Estimates, from a fitted model

# ML-estimated forbidden gap [eV]; ML-estimated hardness [GPa]; ML-estimated volume per atom [Å³]; ML-estimated bulk modulus [gigapascals]
LiBeAlO₃ is 8.5 8.5 8.75 134
Dy2Co2Bi2O9 is 1.6 6.7 13.11 103
calcium sulfite is 5.9 3.24 13.44 57
Ba₅B₂.₉₇Al₀.₀₃O₉F is 5.4 4.69 16.00 71
LaGa₀.₉₅Fe₀.₀₅OSe₂ [Pca2₁] is 1.6 3.52 21.7 67
Bi₂FeS₄ is 0.65 1.39 23.1 40.0
K₇NbW₆O₂₄ is 3.6 3.45 15.42 49.4
K₂ZrCl₄F₂ is 4.9 1.15 24.1 19.1
CuAlTe1.8Se0.2 is 2.1 2.62 26.4 56
TbBiP2Se6 [P21] is 1.3 1.93 26.1 33.0
SiP₀.₇As₁.₃Zn is 1.9 9.9 20.5 82
CsVBr₂.₈₅I₀.₁₅ is 2.5 0.93 31.9 18.0
Rb₂SnTeO₆ is 3.1 6.4 14.03 116
La₂MnTe₂N₂O₇ is 2.6 4.76 14.82 85
SmSbPt is 0.20 4.86 23.9 114
MgGaCd₂InSe₆ is 2.2 1.99 26.7 39.6
NaTb₂TaO₆ is 4.5 7.8 12.98 123
Cl₃Cs is 3.4 0.425 32.5 8.9
Pb₀.₉Cd₀.₁Cl₂ is 4.3 0.386 26.4 29.3
BaHI₀.₉₆Cl₀.₀₄ is 4.0 1.37 29.2 24.4
ErAlS₃ [R3c] is 3.3 4.05 20.2 83
NaPPdO₄ is 2.2 5.2 13.24 44.1
SrGeS3 is 3.0 2.50 24.5 38.0
HgICl is 3.1 0.348 34.1 13.3
HVCdS4 is 1.8 2.13 20.8 26.6
Cs2AgBi0.07Sb0.93Br6 is 2.1 0.79 35.7 22.9
Tl₂SeBr₆ is 2.0 0.63 31.3 19.3
K₀.₄Li₀.₆B₅PbO₉ is 3.7 5.9 11.11 49.7
Cd₃S₂IBr is 2.6 0.91 27.8 29.8
CsCeFeS₄ is 1.2 2.11 27.0 26.2
Sr4Li1.3Na0.7B12O23 is 6.3 5.8 11.11 53
Rb₂PdSe₈ is 1.5 1.02 29.2 16.8